Estimates for ideal, clean interfaces

Calculations on the monoclinic NbAs<sub>2</sub>(001)/L21 Co<sub>2</sub>FeAl(110) interface with estimated r2SCAN+rVV10 yield an interfacial work of separation of 3.4 J/m2.

Calculations on the tetragonal TiAl(110)/bcc Cr(110) interface with estimated r2SCAN+rVV10 yield an interfacial work of separation of 3.5 J/m2.

Calculations on the monoclinic Ti<sub>8</sub>Se<sub>3</sub>(001)/cubic TiIr<sub>3</sub>(110) interface with estimated r2SCAN+rVV10 yield an interfacial work of separation of 4.8 J/m2.

With estimated r2SCAN+rVV10, we obtain for the cubic Fe(110)/cubic ScNiBi(110) interface (remark: this method failed a lab check: work of separation) an interfacial work of separation of 2.8 J/m2.